Crystal, Method, Remark, Static dielectric constant
amorphous In0.55Sn0.25P0.2O1.825, ML-r²SCAN, a learned potential made the glass, 13.1
amorphous Si44Y29Al27 oxynitride with 8% N, ML-r²SCAN, a learned potential made the glass, 9.4
amorphous B0.63Ca0.22Na0.15O1.24, ML-r²SCAN, a learned potential made the glass, 6.82
amorphous Zr54Al27Si19 oxynitride with 28% N, ML-r²SCAN, a learned potential made the glass, 17.6
amorphous La0.64Al0.36OxNy (N/(N+O) = 0.18), ML-r²SCAN, a learned potential made the glass, 21.5
amorphous Nb60Si31Zr9 oxynitride with 35% N, ML-r²SCAN, a learned potential made the glass, 19.4
amorphous Zr0.62Mg0.38O1.62, ML-r²SCAN, a learned potential made the glass, 19.7
amorphous As57Se43, ML-r²SCAN, a learned potential made the glass, 12.0
amorphous Zn0.47Ga0.32Sn0.21O1.37, ML-r²SCAN, a learned potential made the glass, 13.3
amorphous Mg0.63Al0.37OxNy (N/(N+O) = 0.24), ML-r²SCAN, a learned potential made the glass, 10.0
amorphous Te0.36Bi0.29Pb0.27Ti0.08O1.585, ML-r²SCAN, a learned potential made the glass, 23.1
amorphous W0.39Ta0.3P0.17Ge0.14O2.625, ML-r²SCAN, a learned potential made the glass, 10.5
amorphous Zn0.81Ge0.13W0.06O1.25, ML-r²SCAN, a learned potential made the glass, 12.7
amorphous Hf80P11Al5La4 oxide, ML-r²SCAN, a learned potential made the glass, 16.3
amorphous Ge0.61Te0.39O2, ML-r²SCAN, a learned potential made the glass, 10.8
amorphous Sn0.42Mg0.31W0.27O1.96, ML-r²SCAN, a learned potential made the glass, 12.9
amorphous Si0.52In0.48O1.76, ML-r²SCAN, a learned potential made the glass, 8.9
amorphous La0.74Zr0.26O1.63, ML-r²SCAN, a learned potential made the glass, 26.0
amorphous Zr0.92Si0.08O2, ML-r²SCAN, a learned potential made the glass, 22.2
amorphous As16Ge12S7Se65, ML-r²SCAN, a learned potential made the glass, 8.6
amorphous Nb0.67Si0.33O2.335, ML-r²SCAN, a learned potential made the glass, 13.3
amorphous Si0.56P0.36Zn0.08O2.1, ML-r²SCAN, a learned potential made the glass, 4.47
amorphous Nb52Se48, ML-r²SCAN, a learned potential made the glass, 18.6
amorphous Ge36Ga5Se59, ML-r²SCAN, a learned potential made the glass, 13.6
amorphous Zr0.73W0.27O2.27, ML-r²SCAN, a learned potential made the glass, 19.1
amorphous Hf0.66Zr0.25Si0.09O2, ML-r²SCAN, a learned potential made the glass, 18.6
amorphous Hf0.66Zr0.18Si0.16O2, ML-r²SCAN, a learned potential made the glass, 16.8
amorphous In71Ti15Zr14 oxide, ML-r²SCAN, a learned potential made the glass, 19.1
amorphous Ga0.84Ge0.16O1.58, ML-r²SCAN, a learned potential made the glass, 10.8
amorphous Sn35In27W22Zn16 oxide, ML-r²SCAN, a learned potential made the glass, 15.0
amorphous C21Cu8Si71 (2.381 g/cm3), ML-r²SCAN, a learned potential made the glass, 17.6
amorphous Si62K18B14Na6 oxide, ML-r²SCAN, a learned potential made the glass, 5.06